{"formula": "In0.5625Al0.3125Ga0.125As/InAlP (In fraction 0.5625) interface, strained to Zn0.625Cd0.375Se (001)", "xc": "ML-HSE06 with spin–orbit coupling", "remark": "this method failed a lab check", "valence-band edge of In0.5625Al0.3125Ga0.125As above that of In0.5625Al0.4375P [eV]": 0.54}
{"formula": "BaMg2F6", "sg": "Pnma, No. 62", "case": "(211)-oriented surface", "xc": "ML-r2SCAN+U", "surface energy γ [J m⁻²]": 0.69}